Rough figures, taken from calculations and perturbed at random

Task: estimate the approximate hybrid DFT (HSE06) result for Mn on Ga's site next to interstitial Ga in wurtzite GaN (space group P63mc) (remark: Mn_Ga–Ga_i(+1) has rearranged away from the named sites).
Answer: E_b (Mn_Ga′ + Ga_i^{••} ⇌ (Mn_Ga–Ga_i)^{•}, energy released on pairing) 3.12 eV

Task: estimate the approximate hybrid DFT (HSE06) result for the Lu_Hf-V_O associate in m-hafnium(IV) oxide.
Answer: (1−/2−) defect level above the top of the valence band 5.72 eV

Task: estimate the approximate hybrid DFT (HSE06) result for S on As's site next to Si on Ga's site in zinc-blende GaAs (space group F-43m).
Answer: (1+/0) defect level above the top of the valence band 0.92 eV

Task: estimate the approximate hybrid DFT (HSE06) result for the B_Al-V_N associate in w-aluminium nitride (remark: B_Al–v_N(-3) can rearrange into a lower defect; B_Al–v_N can rearrange into a lower defect).
Answer: E_b (B_Al^{×} + V_N′′ + e⁻ ⇌ (B_Al–V_N)′′′, energy released on pairing) 0.75 eV

Q: What does approximate hybrid DFT (HSE06) give for the Zr_La-V_La associate in hexagonal lanthanum sesquioxide (remark: a level of Zr_La(0) may be missing)?
A: The E_b (Zr_La^{×} + V_La′′′ ⇌ (Zr_La–V_La)′′′, energy released on pairing) is 0.64 eV.

Task: estimate the approximate hybrid DFT (HSE06) result for B on C's site next to Sc on Si's site in 4H-SiC (space group P63mc) (remark: B_C–Sc_Si(+3) can rearrange into a lower defect; B_C–Sc_Si(+3) has rearranged away from the named sites; B_C–Sc_Si can rearrange into a lower defect).
Answer: E_b (B_C^{•} + Sc_Si^{×} + 2 h⁺ ⇌ (B_C–Sc_Si)^{•••}, energy released on pairing) 1.82 eV

Q: What does approximate hybrid DFT (HSE06) give for the As_Si-P_Si associate in quartz (silicon(IV) oxide) (space group P3221, trigonal) (remark: the host may rearrange around As_Si–P_Si(0))?
A: The (2+/0) defect level above the top of the valence band is 2.89 eV.

Q: What does approximate hybrid DFT (HSE06) give for F on O's site next to interstitial H in Si2N2O (space group Cmc21)?
A: The E_b (F_O^{•} + H_i^{•} ⇌ (F_O–H_i)^{••}, energy released on pairing) is -0.45 eV.

Task: estimate the approximate DFT (r2SCAN) result for hafnium interstitial migration in bixbyite scandium sesquioxide (space group Ia-3, cubic) (q = +2, unpaired electrons: 2).
Answer: E_mig for 3D diffusion 2.54 eV

Task: estimate the approximate hybrid DFT (HSE06) result for P on Si's site next to interstitial F in zinc-blende SiGe (space group F-43m) (an ordered alloy) (remark: P_Si–F_i(+2) can rearrange into a lower defect).
Answer: (2+/0) defect level above the top of the valence band -0.18 eV

Q: What does approximate hybrid DFT (HSE06) give for B on Si's site in β-Si3N4 (space group P63/m)?
A: The (0/1−) defect level above the top of the valence band is 1.28 eV.

Q: What does approximate hybrid DFT (HSE06) give for the Be_B-H_i associate in c-boron nitride?
A: The (0/2−) defect level above the top of the valence band is 4.77 eV.

Q: What does approximate hybrid DFT (HSE06) give for the O_i-O_i associate in bixbyite diindium trioxide (space group Ia-3, cubic)?
A: The (0/2−) defect level above the top of the valence band is 2.3 eV.

Task: estimate the approximate hybrid DFT (HSE06) result for a Fe_Al center in α-aluminum(III) oxide (space group R-3c, rhombohedral).
Answer: (2+/1+) defect level above the top of the valence band 0.56 eV

Task: estimate the approximate DFT (r2SCAN) result for bromine interstitial migration in wurtzite zinc monoxide (space group P63mc, hexagonal) (q = -1).
Answer: E_mig for 3D diffusion 0.66 eV

Task: estimate the approximate hybrid DFT (HSE06) result for the Na_Sn-V_O associate in alpha-tin(II) oxide.
Answer: E_b (Fermi energy at mid-gap, energy released on pairing) 0.51 eV